ML estimates for possibly hypothetical materials

With ML-r2SCAN shifted to the HSE06 gap, we obtain for trigonal TbScIn4F10 (terbium scandium indium fluoride) (P3m1, No. 156) a refractive index along the c axis at 589 nm of 2.0. Calculations on Ca2InTe4 (P-1) with ML-r2SCAN+rVV10 yield an elastic modulus c11 of 55 GPa. With ML-r2SCAN+rVV10 shifted to the HSE06 gap, we obtain for triclinic ZnAcAlTe3O (P1, No. 1) a photon energy at which the direct absorption coefficient reaches 10 μm⁻¹ of 3.2 eV. Calculations on a Zr dopant on an Y site (Zr_Y) in orthorhombic YCuS2 (yttrium copper sulfide) (Pnma, No. 62) (optimal growth conditions for forming the defect) with ML-r2SCAN with HSE06 band edges (remark: further charges may be stable) yield a defect formation energy at the valence band maximum (q = -1) of 3.6 eV. Calculations on orthorhombic NaSmMnTe3 (sodium samarium manganese telluride) (Cmcm, No. 63) with ML-HSE06 yield a volume per atom of 33 Å3/atom. With ML-r2SCAN+U, we obtain for La2Mn2O7 (Fmm2) (at 300 K) a heat capacity at constant volume (C_v) of 2.7 MJ/(m³ K). With ML-r2SCAN, we obtain for rhombohedral Ra3Ac(BO3)3 (R-3, No. 148) a polaronic binding energy of a hole of 351 meV. With ML-r2SCAN, we obtain for orthorhombic intermetallic VWIrPt (Pmmm, No. 47) a lightness in the CIE L*a*b* color space of 83. With ML-r2SCAN, we obtain for monoclinic intermetallic Al5TiLi6 (C2/m, No. 12) a R(650 nm) of 59 %. With ML-r2SCAN with spin–orbit coupling, we obtain for monoclinic O7H8Rh2S (P21/c, No. 14) a k-linear conduction-band spin-splitting coefficient of 0.000 eV Å. Calculations on tetragonal Ca2NbPt3Ge4 (calcium niobium platinum germanide) (P-4m2, No. 115) with ML-r2SCAN yield an absorptive part of the interband relative permittivity at 1.5 eV of 24. Calculations on a Co dopant on an Y site (Co_Y) in monoclinic SrYAgS3 (strontium yttrium silver sulfide) (C2/m, No. 12) (optimal growth conditions for forming the defect) with ML-r2SCAN+rVV10 with HSE06 band edges (remark: further charges may be stable) yield a defect formation energy at the valence band maximum (q = -1) of 1.9 eV. Calculations on rhombohedral Sr2TeS (R3m, No. 160) with ML-r2SCAN+rVV10 yield an energy separation ΔE to the next valence band of 0.01 eV. With ML-r2SCAN with spin–orbit coupling, we obtain for triclinic C6H22F4O2Sn (P-1, No. 2) a k-linear conduction-band spin-splitting coefficient of 0.000 eV Å. With ML-r2SCAN+rVV10, we obtain for orthorhombic ZrGeTe3 (Cmc21, No. 36) a DOS at the Fermi level (SOC included) of 0.11 per eV per atom. With ML-r2SCAN shifted to the HSE06 gap, we obtain for monoclinic Ba3MgO4 (barium magnesium oxide) (C2/m, No. 12) a refractive index in the long-wavelength limit of 1.9. With ML-r2SCAN, we obtain for orthorhombic Sc4Nb2Ga3C2N (Fmm2, No. 42) an absorptive part of the interband relative permittivity at 0.75 eV of 29. With ML-r2SCAN with spin–orbit coupling, we obtain for triclinic CuC3NH4I (P-1, No. 2) a SOC-induced conduction-band spin splitting of 0 meV. Calculations on tetragonal Mn6SiTc2Ge2N2 (P4mm, No. 99) with ML-r2SCAN yield a ρλ along the worst axis of 57 ×10⁻¹⁶ Ω m². With ML-HSE06, we obtain for ZnH2I2Cl2 (Pmc21) an estimated minimum direct band gap of 4.2 eV. With ML-r2SCAN+U, we obtain for orthorhombic ZnCdB8O14 (Pnma, No. 62) (temperature: 300 K) a phononic part of the thermal conductivity of 4 W/(m K). With ML-r2SCAN, we obtain for triclinic MgCu7P2O11 (P-1, No. 2) a ⟨ħω_LO⟩ of 43 meV. With ML-HSE06 with spin–orbit coupling, we obtain for Si1−xGex (x = 0.53125)/Si1−xAlx (x = 0.03125), strained to Si0.1875Ge0.8125 (001) an estimated band gap of Si0.46875Ge0.53125 of 0.8 eV. Calculations on tetragonal Mg2CaCu2SnO6 (P4/mmm, No. 123) with ML-r2SCAN yield a transverse wave speed c_T of 3.4 km/s.